Machine-learning estimates, not calculations

Compound, Symmetry, System, Method, Remark, Result
monoclinic HfO2, -, Fe-on-Hf substitution and a single La atom replacing Hf on neighbouring sites, ML-HSE06, -, "energy lowering upon pairing, Fe_Hf(0) + La_Hf(-1) → Fe_Hf–La_Hf(-1) 0.65 eV"
4H-SiC, P63mc, "vanadium (V, which isn't a vacancy) on Si's site next to interstitial vanadium (V, which isn't a vacancy)", ML-HSE06, -, binding energy (positive if they attract) (vanadium_Si(+1) + vanadium_i(+2) → vanadium_Si–vanadium_i(+3)) 0.34 eV
Ga2O3, C2/m, "I_O-V_O pair in the +3 charge state, β-phase", ML-estimated HSE06, -, diffusion barrier 2.49 eV
α-Al2O3, -, chlorine on the oxygen site beside substitutional arsenic on the oxygen sublattice, ML-estimated HSE06, -, binding energy (positive if they attract) (As_O(-1) + Cl_O(-1) → As_O–Cl_O(-2)) 0.62 eV
"Hf0.5Zr0.5O2 in hafnia's polar orthorhombic form, with Hf and Zr in alternate (001) planes", -, Al_Zr substitution next to a Be_i interstitial, ML-HSE06, shallow levels aren't counted, distance of the -1/-3 level below the conduction band 0.06 eV